These calculated values have been blurred a little, so none is exact

β-gallium oxide, pair made of a Fe atom occupying a Ga lattice site and a F atom occupying an O lattice site by approximate HSE06 hybrid DFT → ε(1+/0) − E$_{v}$ 2.64 eV
2H-aluminum nitride, pair made of a Zr atom occupying an Al lattice site and an O atom occupying a N lattice site by approximate HSE06 hybrid DFT → E$_{bind}$ (positive means attraction) for ($\mathrm{O_{N}}$-$\mathrm{Zr_{Al}}$)$^{••}$ formed from $\mathrm{O_{N}}^{•}$ + $\mathrm{Zr_{Al}}^{•}$ -0.55 eV
wurtzite gallium nitride, pair made of a N vacancy defect and a Ca atom occupying a Ga lattice site by approximate HSE06 hybrid DFT → E$_{bind}$ (positive means attraction) for ($\mathrm{Ca_{Ga}}$-$\mathrm{Vac_{N}}$)$^{×}$ formed from $\mathrm{Ca_{Ga}}$′ + $\mathrm{Vac_{N}}^{•}$ 1.51 eV
alpha-Al2O3 (R-3c), C on Al's site next to Y on Al's site by approximate HSE06 hybrid DFT (remark: C_Al–Y_Al(-4) has rearranged away from the named sites; the host may rearrange around C_Al–Y_Al(-4); C_Al–Y_Al(-5) can rearrange into a lower defect; C_Al–Y_Al(-5) has rearranged away from the named sites; the host may rearrange around C_Al–Y_Al(-5); C_Al–Y_Al(-5) may not be converged) → ε(4-/5-) − E$_{v}$ 6.63 eV
hexagonal lanthanum oxide, pair made of a N atom occupying an O lattice site and a F atom occupying an O lattice site by approximate HSE06 hybrid DFT (remark: F_O–N_O(+2) has rearranged away from the named sites; the host may rearrange around F_O–N_O(+2); the host may rearrange around N_O(+1)) → E$_{bind}$ (positive means attraction) for ($\mathrm{F_{O}}$-$\mathrm{N_{O}}$)$^{••}$ formed from $\mathrm{F_{O}}^{•}$ + $\mathrm{N_{O}}^{•}$ 0.1 eV
InGaZnO$_{4}$ (IGZO) (P2/m), pair made of a Si atom occupying a Ga lattice site and an Al atom occupying a Ga lattice site, alloy with ordered site occupancy by approximate HSE06 hybrid DFT → E$_{bind}$ (positive means attraction) for ($\mathrm{Al_{Ga}}$-$\mathrm{Si_{Ga}}$)$^{•}$ formed from $\mathrm{Al_{Ga}}^{×}$ + $\mathrm{Si_{Ga}}^{•}$ 0.17 eV
ZnTe (zinc telluride) (F-43m), interstitial Ga diffusion, zinc-blende, q = +1 by approximate HSE06 hybrid DFT → E$_{m}$ (3D) 0.78 eV
4H-SiC (P63mc), Sc on Si's site next to interstitial O by approximate HSE06 hybrid DFT (remark: at or just beyond a band edge in HSE06) → ε(2+/1+) − E$_{v}$ 0.13 eV
low quartz (silica), pair made of an O interstitial and an O interstitial by approximate HSE06 hybrid DFT → ε(1+/0) − E$_{v}$ 0.49 eV
diamond cubic Si (Fd-3m), C on Si's site next to Sb on Si's site by approximate HSE06 hybrid DFT → E$_{bind}$ (positive means attraction) for ($\mathrm{C_{Si}}$-$\mathrm{Sb_{Si}}$)$^{×}$ formed from $\mathrm{C_{Si}}^{×}$ + $\mathrm{Sb_{Si}}^{•}$ + e⁻ -0.03 eV
tetragonal SrTiO3 (I4/mcm), La on Sr's site next to Na on Sr's site by approximate HSE06 hybrid DFT (remark: sensitive to the host's soft mode; the perfect host can distort, which the reference lacks) → E$_{bind}$ (positive means attraction) for Fermi level at the host's own trapped hole's level 0.08 eV
C (Fd-3m), B on C's site next to Mg on C's site by approximate HSE06 hybrid DFT → ε(1-/2-) − E$_{v}$ 4.4 eV
ordered Hf$_{0.5}$Zr$_{0.5}$O$_{2}$ (Pc), pair made of a W atom occupying a Hf lattice site and a N atom occupying an O lattice site, alloy with ordered site occupancy by approximate HSE06 hybrid DFT (remark: a level of N_O–W_Hf may be missing) → E$_{bind}$ (positive means attraction) for neutral pair from neutral constituents 2.17 eV
zincblende Si$_{0.5}$Ge$_{0.5}$ (F-43m), pair made of a Si vacancy defect and a C atom occupying a Si lattice site, alloy with ordered site occupancy by approximate HSE06 hybrid DFT (remark: C_Si–v_Si(0) can rearrange into a lower defect; C_Si–v_Si can rearrange into a lower defect) → E$_{c}$ − ε(1+/0) 1.57 eV
h-BN (P63/mmc), Al on B's site next to O on N's site by approximate HSE06 hybrid DFT → E$_{bind}$ (positive means attraction) for ($\mathrm{Al_{B}}$-$\mathrm{O_{N}}$)′ formed from $\mathrm{Al_{B}}$′ + $\mathrm{O_{N}}^{×}$ 2.99 eV
cubic scandium oxide (Ia-3), pair made of a Si atom occupying a Sc lattice site and a N atom occupying an O lattice site by approximate HSE06 hybrid DFT → ε(1+/0) − E$_{v}$ 1.71 eV